Calculated results with some random noise added

approximate HSE06 predicts that a single Sc atom replacing Al in the first coordination shell of Sc on the Al sublattice in 2H-AlN has a binding energy at E_F = mid-gap of 0.42 eV.
approximate HSE06 gives the Zr_Ga-H_i complex in beta-Ga2O3 (C2/m) a binding energy (positive if they attract) (Zr_Ga(+1) + H_i(+1) → Zr_Ga–H_i(+2)) of -0.09 eV.
approximate HSE06 predicts that a vacancy left by a missing Al atom and an extra H atom between lattice sites on neighbouring sites in zinc-blende AlAs (remark: v_Al–H_i can rearrange into a lower defect) has a thermodynamic charge transition level (0/-1) from the valence band of 0.15 eV.
approximate HSE06 predicts that Ca replacing a Zr atom paired with a Ta_Zr substitution in monoclinic ZrO2 (remark: the host may rearrange around Ca_Zr–Ta_Zr(+1); the host may rearrange around Ca_Zr(0)) has a reaction energy gain for Ca_Zr(0) + Ta_Zr(+1) → Ca_Zr–Ta_Zr(+1) of 0.4 eV.
approximate HSE06 gives a vacancy left by a missing O atom adjacent to a vacancy left by a missing O atom in θ-Al2O3 (C2/m) a (+2/0) level measured from the valence band maximum of 3.31 eV.
approximate HSE06 predicts that the Ag_Zn-Li_Zn complex in wurtzite ZnO (remark: Li_Zn probably holds its hole too weakly here) has a binding energy associated with Ag_Zn(-1) + Li_Zn(-1) → Ag_Zn–Li_Zn(-2) of -0.23 eV.
approximate HSE06 predicts that migration of interstitial gallium in GeO2 (P3121) (α-quartz, charge +3) has a migration barrier (along [0 0 1]) of 0.11 eV.
approximate r2SCAN gives the +3 state of interstitial Ga in zinc-blende InP a migration barrier (in all three dimensions) of 1.05 eV.
approximate HSE06 gives Sc substituting for Ga directly beside S at a site normally held by N in wurtzite GaN a E_B (neutral) of 0.16 eV.
approximate HSE06 gives the Al_In substitutional defect paired with one Si atom in place of a host In atom at nearest-neighbour distance in bixbyite In2O3 (remark: the host may rearrange around Al_In–Si_In(+3)) a binding energy for Al_In(+1) + Si_In(+1) + h⁺ → Al_In–Si_In(+3) of 0.3 eV.
approximate HSE06 predicts that substitutional F on the C site paired with interstitial F at nearest-neighbour distance in 4H-SiC has a neutral complex dissociation energy of 5.97 eV.
approximate HSE06 gives a single La atom replacing Hf in the first coordination shell of Ca substituting for Hf in m-HfO2 a binding energy of the complex formed via Ca_Hf(-2) + La_Hf(-1) → Ca_Hf–La_Hf(-3) of -0.11 eV.
approximate HSE06 predicts that Al on C's site next to P on C's site in C (Fd-3m) has a binding energy (positive if they attract) (Al_C(-1) + P_C(0) + e⁻ → Al_C–P_C(-2)) of -1.15 eV.
approximate HSE06 predicts that boron substituting for silicon next to magnesium substituting for silicon in β-Si3N4 has a charge-neutral pair binding energy of 0.23 eV.
approximate HSE06 gives In on Cd's site next to a vacancy of Te in sphalerite-type CdTe a ε(+1/-1) referenced to the valence band edge of 1.17 eV.
approximate HSE06 gives a vacant O site paired with substitutional Si on the La site at nearest-neighbour distance in hexagonal La2O3 a +2/+1 thermodynamic level (from VBM) of 3.8 eV.
approximate HSE06 gives the Pd_Si substitutional defect in the first coordination shell of one H atom in an interstitial position in diamond cubic Si (Fd-3m) a +1/0 ionization level above the VBM of 0.55 eV.
approximate HSE06 predicts that substitutional O on the N sublattice beside a Mg_B substitution in BN (F-43m) has a binding energy (attraction positive) for Mg_B(-1) + O_N(+1) → Mg_B–O_N(0) of 1.87 eV.
approximate r2SCAN gives Au interstitial in the +1 charge state in anatase TiO2 a migration barrier (in all three dimensions) of 0.95 eV.
approximate HSE06 gives Ga on the Mg sublattice with F substituting for O as its nearest neighbour in B1 MgO an energy lowering upon pairing, F_O(+1) + Ga_Mg(-1) → F_O–Ga_Mg(0) of 1.31 eV.
approximate HSE06 predicts that an O vacancy next to a missing Si atom in sinoite (Si2N2O) (remark: v_O–v_Si(-3) may not be converged; v_Si(-3) may not be converged; v_Si can rearrange into a lower defect) has a defect-pair binding energy for v_O(0) + v_Si(-3) → v_O–v_Si(-3) of 2.74 eV.
approximate r2SCAN predicts that interstitial boron diffusion in MoS2 (P63/mmc) (bulk 2H, charge -1) has a hopping barrier for long-range diffusion (within the (0 0 1) plane) of 1.07 eV.
approximate HSE06 gives Si on the Ga sublattice paired with N substituting for O at nearest-neighbour distance in crystalline InGaZnO4, with Ga and Zn ordered in rows a depth of the +3/+2 level below the CBM of 2.57 eV.
approximate HSE06 predicts that the interstitial P atom carrying total charge +1 in zinc-blende GaAs has a migration barrier (in all three dimensions) of 0.97 eV.
approximate HSE06 gives interstitial Si in the +2 charge state in GaP (zinc-blende) a long-range migration barrier (in all three dimensions) of 1.35 eV.
approximate HSE06 gives the O_i-O_i complex in SiGe, ordered as zinc blende (the real alloy is random) a binding energy (Fermi level at mid-gap) of 0.46 eV.
approximate HSE06 gives Ga in place of one Si atom paired with Mg on the Si site in alpha-quartz SiO2 (P3221) (remark: the host may rearrange around Mg_Si(0)) an association energy for Ga_Si(-1) + Mg_Si(0) → Ga_Si–Mg_Si(-1) of 0.94 eV.
approximate r2SCAN gives the +1 state of Ag_i in Sc2O3 (bixbyite) a rate-limiting migration barrier (in all three dimensions) of 1.39 eV.
approximate HSE06 gives a single H interstitial with the Mg-on-Ti substitution as its nearest neighbour in antiferrodistortive SrTiO3 (remark: sensitive to the host's soft mode; the perfect host can distort, which the reference lacks) a binding energy (positive if they attract) (Fermi level at the conduction band's bottom) of -0.03 eV.
approximate HSE06 gives the La_Hf substitutional defect adjacent to substitutional F on the O site in hafnon, HfSiO4 (remark: the host may rearrange around F_O–La_Hf(-2); the host may rearrange around F_O(-1)) a Fermi-level-dependent binding energy at the conduction band's bottom of 0.04 eV.
approximate r2SCAN predicts that Ag(i) in charge state +1 in Y3Al5O12 (garnet) has a migration energy (in all three dimensions) of 0.64 eV.
approximate r2SCAN predicts that the +1 state of Cu in interstitial configuration in ZnSe (zinc-blende) has a migration barrier (in all three dimensions) of 0.07 eV.